Estimates, from a fitted model

For each compound: ML-estimated bulk modulus [GPa]; ML-estimated volume per atom [Å³]
CrAg3 (No. 139) | 90, 16.9
N2Ni | 208, 8.3
ZnGeSb2 | 57, 28
fluorine (F) (No. 64) | 3.89, 15.3
Ca5P3O12.3Cl0.46H0.54 | 89, 12.7
Pm-3m KBaF3 | 40.3, 20
Sm3P5O12 | 67, 14.3
Y5PSb5 | 69, 27